Estimates from a network trained on simulations for real and hypothetical materials.

- Hf6Ca5Sr (Cmmm, No. 65): ML-DFT-r2SCAN reflectance (550 nm) 55 %
- CuPdYCa (Amm2, No. 38): ML-DFT-r2SCAN reflectance (550 nm) 55 %
- Ir2Sr2Si (C2/c, No. 15): ML-DFT-r2SCAN reflectance (550 nm) 44 %
- Hg2Na3 (P4_2/mnm, No. 136): ML-DFT-r2SCAN reflectance (550 nm) 74 %
- Al5GaY6 (Cmmm, No. 65): ML-DFT-r2SCAN reflectance (550 nm) 61 %
- ErAuSr (P63mc): ML-DFT-r2SCAN reflectance (550 nm) 57 %
- GaRh3Bi12 (Pmmm, No. 47): ML-DFT-r2SCAN reflectance (550 nm) 65 %
- Co5Hf2P (Imm2, No. 44): ML-DFT-r2SCAN reflectance (550 nm) 56 %
- ordered Hf0.5Ti0.5Zn2 (F-43m, No. 216): ML-DFT-r2SCAN reflectance (550 nm) 54 %
- CaScMg6 (P-6m2): ML-DFT-r2SCAN reflectance (550 nm) 66 %
- Mn2Ba2Si2C (I4/mmm, No. 139): ML-r2SCAN+rVV10 reflectance (550 nm) 41 %
- AgBa3O (C2/m, No. 12): ML-r2SCAN+rVV10 reflectance (550 nm) 37 %
- ThGe (Pnma, No. 62): ML-DFT-r2SCAN reflectance (550 nm) 52 %
- InAu2Sc3 (Cmcm, No. 63): ML-DFT-r2SCAN reflectance (550 nm) 48 %
- VMo3Sc2 (P6mm, No. 183): ML-DFT-r2SCAN reflectance (550 nm) 62 %
- Co4Ga4Al24Ti3 (Im-3, No. 204): ML-DFT-r2SCAN reflectance (550 nm) 61 %
- ordered ScIn0.75Al0.25 (P4/mmm, No. 123): ML-DFT-r2SCAN reflectance (550 nm) 49 %
- SnAuLi2 (F-43m, No. 216): ML-DFT-r2SCAN reflectance (550 nm) 45 %
- Zn6AuIrBa2 (Fm-3m, No. 225): ML-DFT-r2SCAN reflectance (550 nm) 43 %
- Pd2DySrAs2 (P6_3/mmc, No. 194): ML-DFT-r2SCAN reflectance (550 nm) 40 %
- LaRh2SnP (P4/nmm): ML-DFT-r2SCAN reflectance (550 nm) 45 %
- La2PtPdGe4 (Amm2): ML-DFT-r2SCAN reflectance (550 nm) 48 %
- AlIn4Mg2Ba (P-42m, No. 111): ML-DFT-r2SCAN reflectance (550 nm) 68 %
- NbTi2Ge3 (Pnma, No. 62): ML-DFT-r2SCAN reflectance (550 nm) 48 %